bilayer In2Te5
functional: ML-r2SCAN+rVV10
remark: this method failed a lab check
reversible work of separation per unit interface area: 0.283 J/m²